These calculated values have been blurred a little, so none is exact

compound, space group, system, functional, remark, result
2H-WSe2, -, Mo substituting for W directly beside the Se vacancy, approximate HSE06, -, binding energy at E_F = mid-gap -0.12 eV
zinc-blende GaAs, -, C_As-S_As complex, approximate HSE06, -, pair binding energy at total charge 0 -0.07 eV
"In0.5Ga0.5As, with In and Ga in alternate (001) planes (the real alloy is mostly random)", -, silicon substituting for indium next to a V_Ga vacancy, approximate HSE06, Si_In–v_Ga(0) may not be converged; Si_In–v_Ga can rearrange into a lower defect; v_Ga can rearrange into a lower defect, binding energy (positive if they attract) (between neutral defects) 0.76 eV
4H-SiC, -, nearest-neighbor pair of an O_C substitution and aluminum substituting for silicon, approximate HSE06, -, charge-neutral pair binding energy 3.03 eV
monoclinic HfO2, -, F atom occupying an O site beside Ba replacing a Hf atom, approximate HSE06, the host may rearrange around Ba_Hf(0), neutral-state association energy 5.03 eV
silicon, -, "nearest-neighbor pair of an extra, interstitial O atom and substitutional Zn on the Si sublattice", approximate HSE06, -, binding energy (positive if they attract) (Fermi level at the conduction band's bottom) 0.05 eV
fluorite CaF2, -, O_F-Y_Ca complex, approximate HSE06, -, equilibrium binding energy at mid-gap 0.72 eV
zinc-blende InP, F-43m, complex of C replacing a P atom and S replacing a P atom, approximate HSE06, -, energy gain upon C_P(-1) + S_P(+1) → C_P–S_P(0) 0.08 eV
rutile GeO2, P42/mnm, V_O-V_O pair, approximate HSE06, -, binding energy (positive if they attract) (between neutral defects) 1.38 eV
c-In2O3, -, complex of tin at an indium site and a zinc atom occupying an indium site, approximate HSE06, -, energy released by the reaction Sn_In(+1) + Zn_In(-1) → Sn_In–Zn_In(0) 0.17 eV
zinc-blende BAs, -, nearest-neighbor pair of a Si_B substitution and an As atom occupying a B site, approximate HSE06, -, association energy for As_B(0) + Si_B(+1) + e⁻ → As_B–Si_B(0) 0.27 eV
wurtzite GaN, P63mc, complex of B in place of one Ga atom and a N atom at an interstitial site, approximate HSE06, -, binding energy of the complex formed via B_Ga(0) + N_i(+2) → B_Ga–N_i(+2) 1.4 eV